Sr2FeBr (P21/m)
functional: ML-r2SCAN+rVV10
width of hyperbolic range: 0.023 eV

LiZn3 (I4/mmm)
functional: ML-DFT-r2SCAN
width of hyperbolic range: 0.000 eV

In5 Mo1 Zr6 (P2/m, No. 10)
functional: ML-DFT-r2SCAN
width of hyperbolic range: 0.000 eV

Ag3 Ca4 Cu1 Rh1 Sn2 (P-6m2, No. 187)
functional: ML-DFT-r2SCAN
width of hyperbolic range: 0.000 eV

Al6 Sc7 (R-3m, No. 166)
functional: ML-DFT-r2SCAN
width of hyperbolic range: 0.000 eV

Cu2 Ga6 In1 (C2/m, No. 12)
functional: ML-DFT-r2SCAN
width of hyperbolic range: 0.000 eV

O1 Sc1 Sr1 Y2 (P4/mmm, No. 123)
functional: ML-DFT-r2SCAN
width of hyperbolic range: 0.000 eV

In6 Nb1 Ni6 (Immm, No. 71)
functional: ML-DFT-r2SCAN
width of hyperbolic range: 0.000 eV

Ga3 Ge1 In3 (Cmcm, No. 63)
functional: ML-DFT-r2SCAN
width of hyperbolic range: 0.000 eV

Cr7 Cu1 Fe5 Hf5 V4 (P4/mmm, No. 123)
functional: ML-DFT-r2SCAN
width of hyperbolic range: 0.000 eV

Br1 Ca2 Zn1 (Cmcm, No. 63)
functional: ML-DFT-r2SCAN
width of hyperbolic range: 0.296 eV

Ca1 Pd6 Y1 (P4/mmm, No. 123)
functional: ML-DFT-r2SCAN
width of hyperbolic range: 0.000 eV

Sc3O2P2 (C2/m)
functional: ML-DFT-r2SCAN
width of hyperbolic range: 0.533 eV

Hf6ZrIn (I4/mmm)
functional: ML-DFT-r2SCAN
width of hyperbolic range: 0.000 eV

LaMgZn3 (Cmcm)
functional: ML-DFT-r2SCAN
width of hyperbolic range: 0.000 eV

C3 Cr3 In6 N1 (P-6, No. 174)
functional: ML-DFT-r2SCAN
width of hyperbolic range: 0.104 eV

BaRh2Cu (R3m)
functional: ML-DFT-r2SCAN
width of hyperbolic range: 0.058 eV

Ge3 Pd4 Si3 (P63/mmc, No. 194)
functional: ML-DFT-r2SCAN
width of hyperbolic range: 0.000 eV

TaNbMo4 (Cmmm)
functional: ML-DFT-r2SCAN
width of hyperbolic range: 0.000 eV

B6 Hf1 Sc2 Ti2 (Cmmm, No. 65)
functional: ML-DFT-r2SCAN
width of hyperbolic range: 0.000 eV

Al1 La1 Mg1 Ni1 (Cmme, No. 67)
functional: ML-DFT-r2SCAN
width of hyperbolic range: 0.000 eV

Sc2InGe (P21/m)
functional: ML-DFT-r2SCAN
width of hyperbolic range: 0.000 eV

Ag6 As3 S2 Te1 (R3m, No. 160)
functional: ML-DFT-r2SCAN
width of hyperbolic range: 0.029 eV

Ga8As2C3N2 (R-3m)
functional: ML-DFT-r2SCAN
width of hyperbolic range: 0.011 eV

N8 Sc3 Ti1 Zr3 (R-3m, No. 166)
functional: ML-DFT-r2SCAN
width of hyperbolic range: 0.000 eV

B1 Hf2 Ni6 (P-62m, No. 189)
functional: ML-DFT-r2SCAN
width of hyperbolic range: 0.000 eV

Au2CoRhZn6 (R-3m)
functional: ML-DFT-r2SCAN
width of hyperbolic range: 0.000 eV

Ni2 Pt6 W1 (C2/m, No. 12)
functional: ML-DFT-r2SCAN
width of hyperbolic range: 0.000 eV

Al1 C1 Sc2 (P63/mmc, No. 194)
functional: ML-DFT-r2SCAN
width of hyperbolic range: 0.280 eV

Ir1 O4 Sr2 (I4/mmm, No. 139)
functional: ML-DFT-r2SCAN
width of hyperbolic range: 1.089 eV

C5 Gd2 Ta2 Zr2 (C2/m, No. 12)
functional: ML-DFT-r2SCAN
width of hyperbolic range: 0.000 eV

Hf5Te2Pd3Ru (P4/mmm)
functional: ML-DFT-r2SCAN
width of hyperbolic range: 0.000 eV